crystal  space group  theory  valence-band spin-splitting coefficient α [eV Å]
LaLiPBr  R-3m, no. 166  ML-r²SCAN with spin–orbit coupling  0.0000